Q: What does ML-HSE give for Li3BiSb2O6 (P-3m1, No. 164)?
A: The predicted VBM–CBM gap is 2.13 eV.

Q: What does ML-r²SCAN give for Ni3Sc2 (Immm, No. 71)?
A: The shear modulus is 41.5 GPa.

Task: estimate the ML-r²SCAN result for the (01-18) surface plane of Sc2MnAg3 (R-3m, No. 166).
Answer: E_surf 1.27 J/m2

Q: What does ML-HSE06, on the structure from r2SCAN give for SrFeSbO5 (Pbam, No. 55)?
A: The optical permittivity ε_opt is 3.79.

Q: What does ML-HSE give for Co2ScO4 (C2/c, No. 15)?
A: The predicted VBM–CBM gap is 2.52 eV.

Task: estimate the ML-r²SCAN result for the (111) surface plane of Mn2FeAl (Fm-3m, No. 225).
Answer: vacuum work function 3.84 eV

Q: What does ML-r2SCAN+rVV10 give for Ta2Sb5S12 (C2/m, No. 12)?
A: The E_form is -0.53 eV/atom.

Q: What does ML-r2SCAN+rVV10 give for the WSi2 (110)–ML PtS2 interface?
A: The work of separation without relaxation is 1.43 J/m2.

Q: What does ML-r²SCAN give for the (10-11) surface plane of ZnGa4As4S (R3m, No. 160)?
A: The E_surf is 0.82 J/m2.

Task: estimate the ML-r²SCAN result for HgZn2Br6 (Pbcn, No. 60) (temperature: 300).
Answer: isotope-pure κph at room temperature, averaged over directions (BTE, r2SCAN) 0.289 W/m-K

Task: estimate the ML-r2SCAN with HSE06 band edges result for a La/GaN (10-10) Schottky contact (remark: this method failed a lab check).
Answer: Schottky barrier to the conduction band 0.77 eV

Q: What does ML-r²SCAN give for Ta8Zn2AsAuC4 (P-6m2)?
A: The shear modulus is 106 GPa.

Task: estimate the ML-HSE06+SOC result for the interface of GaAs1−xSbx (x = 0.6875) with InxAl1−xAs (x = 0.25) grown on GaAs(001) (remark: this method failed a lab check).
Answer: CBO (In0.25Al0.75As relative to GaAs0.3125Sb0.6875) -0.03 eV

Q: What does ML-r²SCAN give for the Ni3Ca/amorphous HfO2 interface (remark: a learned potential made the glass; this method failed a lab check)?
A: The effective work function of the metal on the dielectric is 3.48 eV.

Q: What does ML-r2SCAN with hybrid band edges give for amorphous Ga0.7In0.3O1.5 on GaN (remark: a learned potential made the glass; this method failed a lab check)?
A: The electron injection barrier is -0.69 eV.

Task: estimate the ML-HSE06+SOC result for In0.1875Al0.3125Ga0.5P/In0.1875Al0.0625Ga0.75As on AlAs0.5P0.5(001) (remark: this method failed a lab check).
Answer: VBO (In0.1875Al0.3125Ga0.5P relative to In0.1875Al0.0625Ga0.75As) -0.76 eV

Q: What does ML-r2SCAN+rVV10 give for a neutral Na vacancy in Na2CeAcS4 (P2/m) (Na-rich)?
A: The defect formation enthalpy ΔHf is 2.21 eV.

Q: What does ML-r²SCAN give for manganese dissolved at low concentration in alpha-aluminium?
A: The solution energy referenced to the solute's elemental chemical potential is -0.61 eV.

Task: estimate the ML-r2SCAN+rVV10 with HSE06 band edges result for a La2O3 (01-11) (P-3m1)/SrZnF4 (001) (I4_1/a) stack.
Answer: VBO (La2O3 relative to SrZnF4) 3.20 eV

Q: What does an ML model of the study of a defect (r2SCAN, against HSE06's band edges) give for As on P's site in BeP2 (C2/c) (remark: further charges may be stable)?
A: The defect formation enthalpy at mid-gap EF under the growth conditions most favourable to the defect is 0.16 eV.

Task: estimate the ML model of a dielectric-dependent hybrid+SOC result for the interface of LaInO3 with KTaxSb1−xO3 (x = 0.25) grown on LaInO3(001) (remark: this method failed a lab check).
Answer: CBO (KTa0.25Sb0.75O3 relative to LaInO3) -2.79 eV

Task: estimate the ML-r2SCAN+rVV10 result for Na4Y3BiTe8 (R-3m, No. 166).
Answer: E_form -1.35 eV/atom

Task: estimate the ML-r²SCAN result for amorphous As55Al45 oxide (remark: a learned potential made the glass).
Answer: energy of formation -2.45 eV/atom

Q: What does ML-r2SCAN with hybrid band edges give for amorphous Ho0.8Sm0.2O1.5 on a 4H-SiC substrate (remark: a learned potential made the glass; this method failed a lab check; 4f levels left out)?
A: The electron injection barrier is -0.24 eV.